Machine-learning estimates, not calculations

At the ML-predicted r2SCAN+rVV10 level, WC(10-10) on a cubic CdSe(110) substrate (remark: this method failed a lab check: work of separation) shows a work of separation of 0.9 J m-2.

According to ML-predicted r2SCAN+rVV10, Zn(0001) on a NaLuS2(0001) substrate (remark: this method failed a lab check: work of separation) has a work of separation of 0.5 J m-2.